Estimates for ideal, clean interfaces

Task: estimate the estimated r2SCAN+rVV10 result for Fd-3m Ge(100) on P42/mnm FeGa3(001).
Answer: separation work 2.08 J/m²

Q: What does estimated r2SCAN+rVV10 give for the LuIr2(100)/Y2Ti2O7(100) interface (remark: this method failed a lab check: work of separation)?
A: The separation work is 2.59 J/m².

Task: estimate the estimated r2SCAN+rVV10 result for the Mo2B(001)/ZrS(001) interface.
Answer: separation work 3.02 J/m²

Q: What does estimated r2SCAN+rVV10 give for P6/mmm YSi2(10-10) on Cmcm TiSi2(010)?
A: The separation work is 2.59 J/m².

Q: What does estimated r2SCAN+rVV10 give for the Au(111)/TiSi2(001) (Cmcm) interface?
A: The separation work is 2.36 J/m².

Task: estimate the estimated r2SCAN+rVV10 result for Mg(0001) on top of MoO3(100) (remark: this method failed a lab check: a work of adhesion's change between two substrates).
Answer: ideal work of separation (W_sep) 3.06 J/m²

Q: What does estimated r2SCAN+rVV10 give for the YCrO3(110)/trigonal La2O3(0001) interface?
A: The separation work is 1.51 J/m².

Q: What does estimated r2SCAN+rVV10 give for the TaB2(10-12)/KBr(110) interface (remark: this method failed a lab check: work of separation)?
A: The separation work is 1.01 J/m².

Q: What does estimated r2SCAN+rVV10 give for the Al(110)/ScGe2(010) interface?
A: The separation work is 2.15 J/m².

Q: What does estimated r2SCAN+rVV10 give for the ScB2(10-11)/B6As(10-11) interface (remark: this method failed a lab check: work of separation)?
A: The separation work is 2.33 J/m².

Task: estimate the estimated r2SCAN+rVV10 result for Fm-3m Rh(111) on R-3m Bi(01-12).
Answer: separation work 2.73 J/m²

Q: What does estimated r2SCAN+rVV10 give for Ag(001) on top of rutile-type GeO2(110) (remark: this method failed a lab check: a work of adhesion's change between two substrates)?
A: The ideal work of separation (W_sep) is 1.09 J/m².

Q: What does estimated r2SCAN+rVV10 give for the HoRh(100)/PtAl(110) interface?
A: The separation work is 4.15 J/m².

Q: What does estimated r2SCAN+rVV10 give for Fm-3m RbCl(100) on Fm-3m RbI(100)?
A: The separation work is 0.17 J/m².

Task: estimate the estimated r2SCAN+rVV10 result for the SrSn(010)/TaO2(101) interface.
Answer: separation work 1.06 J/m²

Q: What does estimated r2SCAN+rVV10 give for the TiSe(10-10)/In(001) interface?
A: The separation work is 0.92 J/m².

Q: What does estimated r2SCAN+rVV10 give for P63/mmc Os(0001) on P6/mmm AlB2(0001)?
A: The separation work is 4.45 J/m².

Task: estimate the estimated r2SCAN+rVV10 result for the cubic CuI(110)/AlInAs2(100) [zincblende (110)] interface.
Answer: separation work 1.02 J/m²

Task: estimate the estimated r2SCAN+rVV10 result for P63/mmc Ti(10-11) on P63/mmc Ti2GaN(0001).
Answer: separation work 4.55 J/m²

Q: What does estimated r2SCAN+rVV10 give for the Al(100)/PtGe2(010) interface?
A: The separation work is 2.28 J/m².

Task: estimate the estimated r2SCAN+rVV10 result for the ZrB12(110)/RuAl(110) interface.
Answer: separation work 4.68 J/m²

Task: estimate the estimated r2SCAN+rVV10 result for P4/mmm BaNb4O6(001) on Pm-3m LaB6(111).
Answer: separation work 0.99 J/m²

Task: estimate the estimated r2SCAN+rVV10 result for the ZnRh2O4(110)/TiPtSn(110) interface.
Answer: separation work 3.97 J/m²

Q: What does estimated r2SCAN+rVV10 give for P-6m2 TaN(10-11) on I4/mcm AgAuF4(100) (remark: this method failed a lab check: work of separation)?
A: The separation work is 5.17 J/m².

Q: What does estimated r2SCAN+rVV10 give for the MoP(0001)/Cs(100) interface?
A: The separation work is 1.49 J/m².

Task: estimate the estimated r2SCAN+rVV10 result for the Fe(100)/tetragonal MoO2(100) interface.
Answer: separation work 2.08 J/m²

Task: estimate the estimated r2SCAN+rVV10 result for Pm-3m TiRu(111) on P63/mmc Ti2AlN(0001).
Answer: separation work 4.78 J/m²

Q: What does estimated r2SCAN+rVV10 give for Fm-3m NbC(100) on I41/amd BaCu2O2(001) (remark: this method failed a lab check: work of separation)?
A: The separation work is 1.26 J/m².

Q: What does estimated r2SCAN+rVV10 give for the Y3Ge5(010)/SrZnO2(001) interface (remark: this method failed a lab check: work of separation)?
A: The separation work is 1.58 J/m².

Q: What does estimated r2SCAN+rVV10 give for R-3m As(0001) on Fd-3m Ag2MoO4(110) (remark: this method failed a lab check: work of separation)?
A: The separation work is 0.63 J/m².

Task: estimate the estimated r2SCAN+rVV10 result for the InGaSb2(001) [zincblende (100)]/ZnSnSb2(100) interface.
Answer: separation work 0.83 J/m²

Q: What does estimated r2SCAN+rVV10 give for Pm-3m TmAu(111) on P21/c MoO2(010)?
A: The separation work is 2.52 J/m².